Estimated by a model fitted to DFT

crystal & functional & remark & W_sep [J m⁻²] \\
\hline
Ag(111) on top of YF₃(010) & estimated r²SCAN+rVV10 & this method failed a lab check: a work of adhesion's change between two substrates & 0.39 \\
NbAu₂(101̄0) (P6/mmm) on top of Pt₂Si(100) (I4/mmm) & estimated r²SCAN+rVV10 & - & 3.97 \\